| Compound | Space group | Functional | Smallest principal plasma frequency [eV] |
|---|---|---|---|
| EuMg3Zn8Pd2 | Cm | ML-r²SCAN | 3.50 |
| intermetallic RhPtAu | C2/m | ML-r²SCAN | 4.16 |
| Ag₂SnAsSe₄ | P1 | ML-r²SCAN | 2.00 |
| Mg₉Ta₄Ga₆Bi₃Ru₂Rh₁₈ | C2 | ML-r²SCAN | 1.67 |
| Hf2Rh5Au | Pbam | ML-r²SCAN | 4.24 |
| Sr3Al4Sn3Au8 | Ibam | ML-r²SCAN | 3.26 |
| Ca5Al12Ga7 | R-3m | ML-r²SCAN | 2.84 |
| Zr₄Zn₆Ge₅Rh₆W | Cmmm | ML-r²SCAN | 1.99 |
| intermetallic YInRh₂Zn | I4̄m2 | ML-r²SCAN | 3.84 |
| Ti6Al8Zn9MoIr2 | P2/m | ML-r²SCAN | 1.73 |
| intermetallic Sr₅Ga₆ | Cmmm | ML-r²SCAN | 1.49 |
| Sr8CuSn2 | C2/m | ML-r²SCAN | 1.21 |
| intermetallic WCu₅Pd₆ | Immm | ML-r²SCAN | 2.79 |
| YNb₉SiGe₁₅ | R3m | ML-r²SCAN | 1.81 |
| intermetallic Sc₃Ir₂In₄ | C2/m | ML-r²SCAN | 2.43 |
| intermetallic MoPd₁₂Zn₃ | P4/mmm | ML-r²SCAN | 2.15 |
| intermetallic RuCrAl₂ | P4mm | ML-r²SCAN | 1.56 |
| intermetallic MgTi₂Ir₂ | P4/mbm | ML-r²SCAN | 3.66 |
| intermetallic PdIr₄Ag | P4/mmm | ML-r²SCAN | 5.03 |
| V4PdGe | C2/m | ML-r²SCAN | 2.30 |
| scandium magnesium zirconium carbide Sc₂MgZrC | P4/mmm | ML-r²SCAN | 2.02 |
| intermetallic La₂Ir₂Au | Immm | ML-r²SCAN | 3.23 |
| VMnPd4 | Pmmm | ML-r²SCAN | 2.66 |
| intermetallic Ti₄Mo₃Rh | Pmmm | ML-r²SCAN | 4.91 |